Output of a DFT surrogate for possibly hypothetical materials.

Calculations on Li2FeAtO6 (P-1) with ML-r2SCAN+U yield a me* of 0.75 mₑ.